# Surrogate-model predictions for materials that may not exist

ML-r2SCAN+rVV10 with HSE06 band edges run on Mo(110)/olivine-structured BeAl2O4(101) finished: electron barrier = 4.2 eV
ML-PBEsol run on intermetallic ScTaFe3Ni in P6_3mc finished: resistivity at 300 K = 82 μΩ cm
ML-r²SCAN run on Cr2CaHg4O6S2 in P-4m2 finished: hole mass = 2.1 m_e
ML-r²SCAN run on intermetallic Gd3Y3Ga4Ag2 in Cmmm finished: plasma frequency = 2.5 eV
ML-r2SCAN+U run on SnGeCO4 in Fd-3m finished: predicted band gap = 3.1 eV
ML-r²SCAN run on YLuErHoO6 in Ibca finished: static dielectric constant = 14
ML-r2SCAN+U run on Ti2SnMgNa2O8 in C2/m finished: mean electron effective mass = 2.4 electron masses
ML-r2SCAN+rVV10 run on Pm3TlN in Pm-3m finished: formation energy = -1.1 eV per atom
ML-r2SCAN with HSE06 band edges run on intermetallic HoPdBi in F-43m, bismuth-site tin, in the growth that favours it most (remark: further charges may be stable) finished: formation energy with Fermi level in mid gap = -0.3 eV
ML-r2SCAN+rVV10 with HSE06 band edges run on LiBr(100)/SnTe(100) heterointerface finished: valence offset (film less substrate) = -3.1 eV
ML-r²SCAN run on TaCo3 on Ge(110) finished: interface energy = 1.1 J/m²
ML-r2SCAN+rVV10 run on Fm-3m KCl(100) on F-43m AlP(110) (remark: this method failed a lab check) finished: work of separation = 0.3 J/m²
ML-PBEsol run on Tm6InSiNiRh in Amm2 finished: resistivity at 300 K = 117 μΩ cm
ML-r²SCAN run on Zr2SiAsSe2 in R3m, (11-20) surface finished: work function = 4.5 eV
ML-r²SCAN run on Cu7CaSi6P11 in P-3m1 finished: bulk modulus = 95 GPa
ML-r2SCAN+rVV10 run on MgRb2SiTe4 in I-4 finished: hole mass = 0.9 m_e
ML-r²SCAN run on ThIn3Ag3Hg6H2S13 in I-42m, (102) surface, from the bulk band edges finished: ionization potential = 5.8 eV
ML-r²SCAN run on NaCaPS3 in P2_1/m finished: hole mass = 1.3 m_e
ML-r2SCAN with HSE06 band edges run on ZnYAsO in P4/nmm, zinc-site titanium (remark: further charges may be stable) finished: transition level above valence band (0/-1) = 1.4 eV
ML-r2SCAN+rVV10 run on amorphous Al56La32Mg12 oxynitride with 42% N (remark: a learned potential made the glass) finished: Young's modulus = 117 GPa
ML-r2SCAN+rVV10 run on Sn4AsO3 in I4/mmm finished: bulk modulus = 68 GPa
ML-r²SCAN run on crystalline HfTiN2 gate electrode on HfSiO4, with 4.5 interfacial O atoms per nm² (remark: a learned potential made the glass) finished: unrelaxed work of separation = 3.5 J/m²
ML-r²SCAN run on Ru in Fm-3m, dilute Sc solute finished: heat of solution from its element = -0.7 eV
ML-r²SCAN run on tin cesium sulfide (SnCs4S7) in Pmn2_1 (remark: without LO-TO splitting) finished: highest zone-center phonon frequency = 477 cm⁻¹
ML-r2SCAN with HSE06 band edges run on HfSnSi2O7 in C2, In on Si's site, in the growth that favours it most (remark: further charges may be stable) finished: formation energy with Fermi level in mid gap = 0.5 eV
ML-r²SCAN run on manganese rhodium indium boride (Mn2Rh5InB2) in P4/mbm finished: bulk modulus = 203 GPa
ML-r²SCAN run on La2Sb3O9H3 in Pnma finished: formation energy = -2.0 eV per atom
ML-r²SCAN run on PtIrTe6 in R-3, (0001) surface finished: adsorption energy of F by r2SCAN = 0.3 eV
ML-r²SCAN run on (112)-oriented Nb4BSe5 surface in C2/m finished: work function = 5.0 eV
ML-r²SCAN run on MgScMn2 in P3 finished: predicted band gap = 0.0 eV
ML-HSE06 run on amorphous 43La2O3-26.3Al2O3-24.6SiO2-6.1Ta2O5 (mol%) (remark: a learned potential made the glass) finished: predicted gap with tail states = 5.4 eV
ML-r²SCAN run on (013)-oriented intermetallic CeNiRh surface in Imma finished: work function = 3.1 eV